Q: What does ML-r²SCAN give for the Mo(Se) alloy at 850 K?
A: The free energy of segregation to grain boundaries is -1.42 eV.

Q: What does ML-r²SCAN give for the Al(Sn) alloy at 700 K?
A: The free energy of segregation to grain boundaries is -0.66 eV.

Task: estimate the ML-r²SCAN result for Al in Ta at 550 K.
Answer: free energy of segregation to grain boundaries -0.62 eV

Task: estimate the ML-r²SCAN result for the Cu(Tl) alloy at 900 K.
Answer: free energy of segregation to grain boundaries -0.72 eV

Q: What does ML-r²SCAN give for Fe in Cu at 600 K?
A: The free energy of segregation to grain boundaries is -0.15 eV.

Q: What does ML-r²SCAN give for the Al(Hg) alloy at 750 K?
A: The free energy of segregation to grain boundaries is -0.42 eV.

Task: estimate the ML-r²SCAN result for Zr-doped hcp-Co at 700 K.
Answer: free energy of segregation to grain boundaries -0.89 eV

Q: What does ML-r²SCAN give for Mo in Al at 850 K?
A: The free energy of segregation to grain boundaries is -0.33 eV.

Task: estimate the ML-r²SCAN result for the Mo(C) alloy at 600 K.
Answer: free energy of segregation to grain boundaries -2.26 eV

Q: What does ML-r²SCAN give for Re in Mo at 500 K?
A: The free energy of segregation to grain boundaries is -0.33 eV.

Q: What does ML-r²SCAN give for H in Al at 450 K?
A: The free energy of segregation to grain boundaries is -0.21 eV.

Q: What does ML-r²SCAN give for Zn in W at 700 K?
A: The free energy of segregation to grain boundaries is -0.90 eV.

Q: What does ML-r²SCAN give for Mg in Cu at 650 K?
A: The free energy of segregation to grain boundaries is -0.46 eV.

Task: estimate the ML-r²SCAN result for the Al(S) alloy at 700 K.
Answer: free energy of segregation to grain boundaries -1.04 eV

Task: estimate the ML-r²SCAN result for the Ni(Cd) alloy at 500 K.
Answer: free energy of segregation to grain boundaries -0.74 eV

Q: What does ML-r²SCAN give for the Ir(Br) alloy at 700 K?
A: The free energy of segregation to grain boundaries is -1.77 eV.

Q: What does ML-r²SCAN give for the Ni(Zn) alloy at 450 K?
A: The free energy of segregation to grain boundaries is -0.18 eV.

Task: estimate the ML-r²SCAN result for Bi-doped hcp-Co at 800 K.
Answer: free energy of segregation to grain boundaries -0.95 eV

Q: What does ML-r²SCAN give for the Ti(Be) alloy at 600 K?
A: The free energy of segregation to grain boundaries is -0.38 eV.

Q: What does ML-r²SCAN give for the Mo(Cd) alloy at 600 K?
A: The free energy of segregation to grain boundaries is -1.01 eV.

Task: estimate the ML-r²SCAN result for the Cu(Bi) alloy at 750 K.
Answer: free energy of segregation to grain boundaries -1.02 eV

Task: estimate the ML-r²SCAN result for the Ru(Rh) alloy at 800 K.
Answer: free energy of segregation to grain boundaries -0.18 eV

Q: What does ML-r²SCAN give for Y in Ni at 850 K?
A: The free energy of segregation to grain boundaries is -1.67 eV.

Q: What does ML-r²SCAN give for the Al(F) alloy at 750 K?
A: The free energy of segregation to grain boundaries is -0.73 eV.

Task: estimate the ML-r²SCAN result for Pt in hcp Co at 400 K.
Answer: free energy of segregation to grain boundaries -0.25 eV

Task: estimate the ML-r²SCAN result for the Rh(Zr) alloy at 450 K.
Answer: free energy of segregation to grain boundaries -0.59 eV

Q: What does ML-r²SCAN give for the Rh(Sn) alloy at 650 K?
A: The free energy of segregation to grain boundaries is -0.54 eV.

Q: What does ML-r²SCAN give for the Ru(B) alloy at 550 K?
A: The free energy of segregation to grain boundaries is -1.67 eV.

Task: estimate the ML-r²SCAN result for Bi in Mo at 600 K.
Answer: free energy of segregation to grain boundaries -1.64 eV

Task: estimate the ML-r²SCAN result for the W(Hg) alloy at 600 K.
Answer: free energy of segregation to grain boundaries -1.77 eV

Q: What does ML-r²SCAN give for the Al(Zn) alloy at 900 K?
A: The free energy of segregation to grain boundaries is -0.16 eV.

Task: estimate the ML-r²SCAN result for the Ti(Ir) alloy at 800 K.
Answer: free energy of segregation to grain boundaries -0.53 eV